Estimated by a model fitted to DFT

monoclinic HfO2 [P21/c], nitrogen substituting for oxygen paired with scandium on the hafnium site | ML-estimated HSE06 | binding energy (positive if they attract) (N_O(-1) + Sc_Hf(-1) → N_O–Sc_Hf(-2)): -0.4 eV
α-quartz SiO2, substitutional Nb on the Si site directly beside the Te_O substitutional defect | surrogate HSE06 | binding energy (Fermi level at mid-gap): 1.06 eV
sapphire (Al2O3), nearest-neighbor pair of an extra, interstitial Co atom and C substituting for Al | ML-estimated HSE06 | energy released by the reaction C_Al(-3) + Co_i(+1) → C_Al–Co_i(-2): 4.14 eV
β-Ga2O3 [C2/m], nearest-neighbour pair of substitutional Mo on the Ga site and an empty Ga lattice site | ML-HSE06 | binding energy of the 0 complex: 2.97 eV
quartz-type GeO2, interstitial Ni atom and a single Al atom replacing Ge side by side | ML-estimated HSE06 | binding energy with the Fermi level at mid-gap: 1.67 eV